Values estimated by a neural network for known or invented materials

β-Al$_{0.75}$In$_{0.5}$Ga$_{0.75}$O$_3$/β-Al$_{0.25}$In$_{0.25}$Ga$_{1.5}$O$_3$, coherently strained to (010)-oriented β-Al$_{0.75}$Ga$_{1.25}$O$_3$ by an ML model of a dielectric-dependent hybrid+SOC (remark: this method failed a lab check) -> electron barrier from the first layer into the second 0.08 eV
β-In0.5Ga1.5O3/β-Ga2O3 on β-Al0.5Ga1.5O3(−201) by an ML model of a dielectric-dependent hybrid+SOC (remark: this method failed a lab check) -> electron barrier from the first layer into the second 0.23 eV
β-Ga$_2$O$_3$/β-Al$_{1.5}$Ga$_{0.5}$O$_3$, coherently strained to (001)-oriented β-Ga$_2$O$_3$ by an ML model of a dielectric-dependent hybrid+SOC (remark: this method failed a lab check) -> electron barrier from the first layer into the second 1.26 eV
β-In$_{0.25}$Ga$_{1.75}$O$_3$/β-Al$_{0.75}$Ga$_{1.25}$O$_3$, coherently strained to ($\bar{2}$01)-oriented β-Al$_{0.25}$Ga$_{1.75}$O$_3$ by an ML model of a dielectric-dependent hybrid+SOC (remark: this method failed a lab check) -> electron barrier from the first layer into the second 0.66 eV
K$_{0.5}$Na$_{0.5}$TaO$_3$/SrHf$_{0.25}$Ge$_{0.75}$O$_3$, coherently strained to (001)-oriented LaScO$_3$ by an ML model of a dielectric-dependent hybrid+SOC (remark: this method failed a lab check) -> electron barrier from the first layer into the second 0.44 eV
β-Al$_{1.25}$Ga$_{0.75}$O$_3$/β-Al$_{0.25}$In$_{0.25}$Ga$_{1.5}$O$_3$, coherently strained to (010)-oriented β-Al$_{1.25}$In$_{0.5}$Ga$_{0.25}$O$_3$ by an ML model of a dielectric-dependent hybrid+SOC (remark: this method failed a lab check) -> electron barrier from the first layer into the second -1.27 eV
Ba0.5Sr0.5Hf0.5Sn0.5O3/KTaO3 on Ba0.5Pb0.5SnO3(001) by an ML model of a dielectric-dependent hybrid+SOC (remark: this method failed a lab check) -> electron barrier from the first layer into the second -2.60 eV
SrHfO$_3$/Ba$_{0.5}$Sr$_{0.5}$Zr$_{0.25}$Hf$_{0.75}$O$_3$, coherently strained to (001)-oriented PbZr$_{0.5}$Ti$_{0.5}$O$_3$ by an ML model of a dielectric-dependent hybrid+SOC (remark: this method failed a lab check) -> electron barrier from the first layer into the second -0.54 eV
PbSn$_{0.5}$Ti$_{0.5}$O$_3$/La$_{0.5}$Bi$_{0.5}$InO$_3$, coherently strained to (001)-oriented SrTiO$_3$ by an ML model of a dielectric-dependent hybrid+SOC (remark: this method failed a lab check) -> electron barrier from the first layer into the second 0.84 eV
β-Al$_{0.25}$In$_{0.25}$Ga$_{1.5}$O$_3$/β-Al$_{0.75}$Ga$_{1.25}$O$_3$, coherently strained to (001)-oriented β-Al$_{0.5}$In$_{0.25}$Ga$_{1.25}$O$_3$ by an ML model of a dielectric-dependent hybrid+SOC (remark: this method failed a lab check) -> electron barrier from the first layer into the second 0.59 eV
CaZrO3/Na0.5Ag0.5TaO3 on GdScO3(001) by an ML model of a dielectric-dependent hybrid+SOC (remark: this method failed a lab check) -> electron barrier from the first layer into the second -1.81 eV
BaTiO$_3$/LaAl$_{0.25}$Lu$_{0.75}$O$_3$, coherently strained to (001)-oriented PbSn$_{0.5}$Ti$_{0.5}$O$_3$ by an ML model of a dielectric-dependent hybrid+SOC (remark: this method failed a lab check) -> electron barrier from the first layer into the second 3.45 eV